These calculated values have been blurred a little, so none is exact.

The table lists the approximate HSE06 hybrid DFT E(solute at interface) − E(solute in bulk GaAs) for the O-on-As substitutional defect at the interface of AlAs on (001)-oriented GaAs (areal density 1.56 × 10¹⁴ cm⁻²) (remark: a nearly equal site gives another shift) as about -1.05 eV.
Note that the approximate HSE06 hybrid DFT E(solute at interface) − E(solute in bulk InP) for C replacing As or P at the interface of In₀.₅Al₀.₅As grown on InP(001) (areal density 1.43 × 10¹⁴ cm⁻²) is about -0.25 eV.
Applied to Mg replacing Al or Ga at the interface of AlAs grown on GaAs(001) (areal density 1.56 × 10¹⁴ cm⁻²), approximate r2SCAN meta-GGA gives the E(solute at interface) − E(solute in bulk AlAs) as about -0.14 eV.
With approximate HSE06 hybrid DFT, the E(solute at interface) − E(solute in bulk Si₀.₅Ge₀.₅) for N substituting for Ge or Si at the Si₀.₅Ge₀.₅/Si(001) heterointerface (areal density 1.69 × 10¹⁴ cm⁻²) (remark: another sort of site lies lower; the alloy is an ordered stand-in) is about -0.4 eV.
Method: approximate r2SCAN meta-GGA; property: E(solute at interface) − E(solute in bulk InP); structure: F as an interstitial at the interface of In0.5Al0.5As on InP(001) (0.72×10¹⁴ per cm²); value: about -0.4 eV.
For S substituting for Ge or Si at the Si₀.₇₅Ge₀.₂₅/Si(001) heterointerface (areal density 1.69 × 10¹⁴ cm⁻²) (remark: the alloy is an ordered stand-in), approximate r2SCAN meta-GGA gives the segregation energy from bulk Si as about -0.05 eV.
Evaluating the segregation energy from bulk Si for P substituting for Ge or Si at the Si₀.₅Ge₀.₅/Si(001) heterointerface (areal density 0.84 × 10¹⁴ cm⁻²) (remark: the alloy is an ordered stand-in) with approximate r2SCAN meta-GGA gives 0.01 eV.
The approximate r2SCAN meta-GGA number for the segregation energy from bulk Si of N in place of Ge or Si at the interface of Ge on Si(110) (1.59×10¹⁴ per cm²) (remark: another sort of site lies lower) is -0.10 eV.
As for Sc replacing Al or Ga at the interface of AlN grown on GaN(0001) (areal density 2.85 × 10¹⁴ cm⁻²), the E(solute at interface) − E(solute in bulk GaN) with approximate HSE06 hybrid DFT comes out at -0.10 eV.
Entry for Mg replacing Al or In at the interface of In₀.₅Al₀.₅As grown on InP(001) (areal density 1.43 × 10¹⁴ cm⁻²): approximate r2SCAN meta-GGA E(solute at interface) − E(solute in bulk InP) = -0.1 eV.
Modelling antimony replacing germanium or silicon at the interface of Si₀.₅Ge₀.₅ grown on (001)-oriented germanium (areal density 1.55 × 10¹⁴ cm⁻²) (remark: the alloy is an ordered stand-in) with approximate HSE06 hybrid DFT, one finds that the segregation energy from bulk Ge is -0.1 eV.
The approximate HSE06 hybrid DFT functional places the segregation energy from bulk Si for N in place of Ge or Si at the interface of Si0.75Ge0.25 on Si(110) (1.19×10¹⁴ per cm²) (remark: another sort of site lies lower; the alloy is an ordered stand-in) at about -0.2 eV.
Applied to H as an interstitial at the interface of Al0.25Ga0.75As on GaAs(001) (1.56×10¹⁴ per cm²), approximate r2SCAN meta-GGA gives the E(solute at interface) − E(solute in bulk Al₀.₂₅Ga₀.₇₅As) as about 0.10 eV.
For indium replacing germanium or silicon at the interface of Si₀.₅Ge₀.₅ grown on (001)-oriented germanium (areal density 0.78 × 10¹⁴ cm⁻²) (remark: the alloy is an ordered stand-in), we find the approximate r2SCAN meta-GGA segregation energy from bulk Ge to be about -0.05 eV.
For the Se-on-As substitutional defect at the interface of In₀.₂₅Ga₀.₇₅As on (001)-oriented GaAs (areal density 1.56 × 10¹⁴ cm⁻²), approximate HSE06 hybrid DFT gives the E(solute at interface) − E(solute in bulk GaAs) as -0.2 eV.
Checked the approximate r2SCAN meta-GGA E(solute at interface) − E(solute in bulk GaN) for Si in place of Al or Ga at the interface of AlN on GaN(0001) (0.71×10¹⁴ per cm²) and got about 0.27 eV.
